Surrogate-model predictions for known or invented materials

[ML-HSE06] Sc6WO12 (space group R-3): low-frequency dielectric constant = 28.6
[ML-r2SCAN] Lu2Bi3Ir5O15 (space group Cmcm): low-frequency dielectric constant = 26.7
[ML-r2SCAN+rVV10 and HSE06] CsYNiSe3 (space group Cmcm): low-frequency dielectric constant = 11.2
[ML-r2SCAN] NaCu3F7 (space group C2/m): low-frequency dielectric constant = 7.3
[ML-r2SCAN and r2SCAN+rVV10] TiP2Se6 (space group R3): low-frequency dielectric constant = 12.9
[ML-r2SCAN] Ba2Mg2As2O (space group P63/mmc): low-frequency dielectric constant = 16.8
[ML-r2SCAN and r2SCAN+rVV10] ordered Mg0.2Zn0.8S (space group Cmc21): low-frequency dielectric constant = 7.9
[ML-r2SCAN] Ca3SnO4 (space group Pmm2): low-frequency dielectric constant = 23.3
[ML-r2SCAN] CsKPo (space group P-1): low-frequency dielectric constant = 7.7
[ML-r2SCAN] La2O3 (space group Cmc21): low-frequency dielectric constant = 23.0
[ML-r2SCAN] Ag2Tl2GeS6 (space group Cc): low-frequency dielectric constant = 16.4
[ML-r2SCAN and r2SCAN+rVV10] Ga2TeSeS (space group Cc): low-frequency dielectric constant = 10.4
[ML-r2SCAN+U, with HSE06's ε∞] K2CoF6 (space group Fm-3m): low-frequency dielectric constant = 4.70
[ML-r2SCAN and r2SCAN+rVV10] ZnAl2Te2Se2 (space group P1): low-frequency dielectric constant = 9.2
[ML-r2SCAN and r2SCAN+rVV10] ordered W0.25Mo0.75S2 (space group P-6m2): low-frequency dielectric constant = 11.2
[ML-r2SCAN] Ba7SrTa4Al4O24 (space group P1): low-frequency dielectric constant = 29.9
[ML-r2SCAN+U and HSE06] NpV21AgS2O47 (space group P1): low-frequency dielectric constant = 14.6
[ML-r2SCAN] Cs2BeZnGe2P18 (space group Cmc21): low-frequency dielectric constant = 9.3
[ML-r2SCAN] Li3In3Si6PdO20 (space group C2/c): low-frequency dielectric constant = 8.1
[ML-r2SCAN and r2SCAN+rVV10] ordered MnTe0.5S0.5 (space group R3m): low-frequency dielectric constant = 9.0
[ML-r2SCAN] AlGe8Sb (space group Imm2): low-frequency dielectric constant = 15.9
[ML-r2SCAN] Li5LaY2O7 (space group P1): low-frequency dielectric constant = 16.6
[ML-r2SCAN] SnY2S4 (space group Pnma): low-frequency dielectric constant = 44.0
[ML-r2SCAN] YN (space group P63mc): low-frequency dielectric constant = 13.1